Q: What does ML-r²SCAN+U+rVV10 give for CuHf2F11 (C2/c)?
A: The elastic shear modulus is 44.2 GPa.

Task: estimate the ML-r2SCAN result for ScCo7Fe16 (I4/mmm).
Answer: ΔHf -0.08 eV atom⁻¹

Q: What does ML-r2SCAN give for Ni2BWC (Pm)?
A: The ΔHf is -0.10 eV atom⁻¹.

Task: estimate the ML-r2SCAN result for the (001) face of LaAlGa6 (P4/mmm).
Answer: E_surf 0.80 J/m²